BaO (barium oxide) (Fm$\bar{3}$m, No. 225), $\mathrm{Cl_{O}}$ center, in the growth that favours it most / ML-r²SCAN with HSE06 band edges (remark: further charges may be stable) / formation energy (E$_{F}$ = E$_{g}$/2) -0.3 eV